Machine-learned estimates follow: all values approximate what the named method would give, and none is a calculation or measurement. Some random noise has been added.

For TiN(001) in contact with Ti-ended Ti3AlC2(0001) (312 MAX structure) across an interface containing O at a dose of 8.2e14 cm^-2 (remark: not checked against measurements), the relaxed film-substrate work of separation at the estimated r2SCAN level of theory is 1.0 J/m2.
Estimated HSE06 puts the pair stabilization energy (energy saved by combining two neutral defects into a neutral complex) for a complex of Hf on the Ge sublattice and a single Au atom replacing Ge at nearest-neighbour separation in SiGe (F-43m) at 0.42 eV.
Evaluating the pair binding energy for the 1NN complex of an extra Cr atom between lattice sites with N substituting for Ge in germanium (remark: all defects neutral) with estimated HSE06 gives about 3.0 eV.
Within the estimated r2SCAN approximation, the segregation energy (dopant energy at the best interface site minus that inside the semiconductor) for the TaNi2Ga (relaxed from COD 1522471)/Si(110) heterointerface hosting Au at an interstitial site (remark: an idealized interface) takes the value -3.3 eV.
Turning to an extra Pt atom between lattice sites as a nearest neighbour of Be on the Ge sublattice in Ge (remark: all defects neutral), the estimated HSE06 defect-defect binding energy amounts to 1.47 eV.
The predicted pair binding strength (energy by which the neutral pair lies below its separate neutral constituents) for a pair of adjacent defects in HfO2 (Pca21) comprising the Si_Hf substitutional defect and one Ni atom in an interstitial position, using estimated HSE06, is 2.5 eV.
The estimated r2SCAN data give the best-site segregation energy (interface minus semiconductor interior) for the Na_i defect at the buried interface of GdSi-covered Ge(001) (remark: an idealized interface) as about -1.8 eV.
The estimated HSE06 result for the defect binding energy (pair and separate parts all uncharged, positive means bound) of the Cu interstitial in the first coordination shell of a single vanadium atom replacing Ge in SiGe, ordered as zinc blende (the real alloy is random) is 2.1 eV.
